Estimated by a model fitted to DFT

compound, method, remark, work of separation [J/m²]
film of Ti2GaN (0001) (P63/mmc) on BaPd (111) (Cmcm), estimated r2SCAN+rVV10, -, 2.66
R-3 CaPdF6(01-12) on Fm-3m Li2O(111), estimated r2SCAN+rVV10, -, 0.89
film of Bi2O2Te (101) (I4/mmm) on BiS2 (10-1) (C2/m), estimated r2SCAN+rVV10, -, 0.73
film of Ti3Al (10-10) (P63/mmc) on TaB (010) (Cmcm), estimated r2SCAN+rVV10, -, 4.92
Pm-3m FeNi3(111) on F-43m InP(111)A, estimated r2SCAN+rVV10, this method failed a lab check: work of separation, 2.57
film of Lu (10-10) (P63/mmc) on CaCl2 (010) (Pnnm), estimated r2SCAN+rVV10, this method failed a lab check: work of separation, 0.8
film of TmIn3 (100) (Pm-3m) on GeTe (100) (Fm-3m), estimated r2SCAN+rVV10, this method failed a lab check: work of separation, 1.24
film of ScB12 (111) (Fm-3m) on AlSb (111)B (F-43m), estimated r2SCAN+rVV10, this method failed a lab check: work of separation, 1.58
film of SrMg (110) (Pm-3m) on Ti5Se4 (110) (I4/m), estimated r2SCAN+rVV10, -, 1.19
P21/m HfTe3(001) on Fm-3m YH2(111), estimated r2SCAN+rVV10, -, 1.2
film of CuS (0001) (P63/mmc) on ScCl3 (0001) (R-3), estimated r2SCAN+rVV10, this method failed a lab check: work of separation, 0.42
film of Zr2Si (001) (I4/mcm) on Zr3O (0001) (R-3c), estimated r2SCAN+rVV10, -, 3.59
film of RhTe (10-10) (P63/mmc) on CoGe2 (201) (Cmce), estimated r2SCAN+rVV10, -, 1.33
film of LuNbO4 (010) (C2/c) on MgCN2 (11-20) (R-3m), estimated r2SCAN+rVV10, -, 0.94
film of NdCd (100) (Pm-3m) on IrSi (011) (Pnma), estimated r2SCAN+rVV10, -, 3.43
film of TaN (11-20) (P-62m) on Ga (111) (Cmce), estimated r2SCAN+rVV10, -, 1.71